Crystal & Space group & Method & Remark & Result \\
\hline
Au14TiSn & Cmmm & ML-r2SCAN & - & L* 84 \\
Na4Mn5O12 & C2 & ML-r²SCAN0 & - & magnetic polarization J 0.39 T \\
C2/m HgCdO2(11-1) on I4/mmm Ca4Sb2O(001) & - & ML-r²SCAN+rVV10 with HSE06 band edges & - & conduction band offset (HgCdO$_2$ relative to Ca$_4$Sb$_2$O) -1.5 eV \\
BaAl2F8 & I-4 & ML-r2SCAN & - & electron mass m* in the basal (ab) plane 0.6 m0 \\
Sr2NiRhZn6 & Fm-3m & ML-r2SCAN & - & figure of merit ρ$_{0λ}$ 21 ×10⁻¹⁶ Ω m² \\
CuZn(110)/ThO$_2$(110) (fluorite structure) & - & ML-r²SCAN+rVV10 & this method failed a lab check & Young–Dupré contact angle 113 ° \\
Pa-3 PtAs2(100) on P-4m2 HgCdTe2(001) [zincblende (100)] & - & ML-r²SCAN+rVV10 & - & d$_{min}$ (film–substrate) 2.6 angstrom \\
CuNiSb3 & R-3 & ML-r2SCAN & - & total density of states (TDOS) at E$_F$ 0.42 per eV per atom \\